Estimated by a model fitted to DFT

HfZrO4 (Pc), mobile interstitial As with charge +3, ordered ferroelectric
functional: ML-predicted HSE06
rate-limiting migration barrier: 2.19 eV

diamond-cubic Ge (Fd-3m), interstitial Li adjacent to Te occupying one Ge site
functional: ML-estimated HSE06
charge-neutral pair binding energy: 0.06 eV

cuprite Cu2O, Si on interstitial sites in charge state +2
functional: ML-r2SCAN
energy barrier for diffusion (excluding formation): 0.81 eV

cubic BAs, F on As's site next to In on B's site
functional: ML-HSE06
remark: shallow levels aren't counted
+2/+1 level relative to the VBM: 0.24 eV

4H-SiC, Si_C-Cl_i pair
functional: surrogate HSE06
remark: shallow levels aren't counted
ε(+2/+1) − E_V: 0.38 eV

silicon, one Co atom in an interstitial position and the Cr interstitial on neighbouring sites
functional: surrogate HSE06
charge-neutral pair binding energy: 0.58 eV

alpha-Al2O3 (R-3c), W_Al-V_Al complex
functional: estimated HSE06
remark: shallow levels aren't counted
energy of the +3/+2 transition below the conduction band bottom: 7.92 eV

monoclinic HfO2, N at an O site beside B at a Hf site
functional: ML-estimated HSE06
binding energy (Fermi level at the conduction band's bottom): -0.46 eV